Machine-learning estimates, not calculations

At the ML-predicted HSE level, the vacancy–Ta complex (Va_Ga–Ta_Ga) in gallium nitride shows a binding energy (positive if they attract) (Ta_Ga(+2) + v_Ga(-2) → Ta_Ga–v_Ga(0)) of 2.71 eV.
At the ML-predicted HSE level, the H–Ti complex (H_i–Ti_Al) in theta-alumina shows a binding energy (positive if they attract) (Fermi level at mid-gap) of -0.23 eV.
At the ML-estimated HSE level, the Cu–Ti complex (Cu_i–Ti_Mg) in magnesium oxide shows a binding energy (positive if they attract) (Ti_Mg(+1) + Cu_i(+1) → Ti_Mg–Cu_i(+2)) of -0.11 eV.
At the estimated HSE level, the Na–Ba complex (Na_Zr–Ba_Zr) in monoclinic zirconia shows a binding energy (positive if they attract) (Ba_Zr(0) + Na_Zr(+1) → Ba_Zr–Na_Zr(+1)) of 1.78 eV.
According to surrogate HSE, the W–Ga complex (W_Cu–Ga_Cu) in cuprite cuprous oxide has a binding energy (positive if they attract) (between neutral defects) of 0.18 eV.
According to ML-HSE, a complex of vanadium at an interstitial site and a Si-on-B substitution in c-boron nitride has a binding energy (positive if they attract) (Si_B(0) + vanadium_i(-1) → Si_B–vanadium_i(-1)) of 2.52 eV.
At the ML-HSE level, the Y–In complex (Y_Ga–In_Ga) in gallium arsenide shows a binding energy (positive if they attract) (Fermi level at mid-gap) of -0.03 eV.
At the ML-estimated HSE level, the K–Ga complex (K_i–Ga_i) in β-gallium oxide shows a binding energy (positive if they attract) (between neutral defects) of -0.17 eV.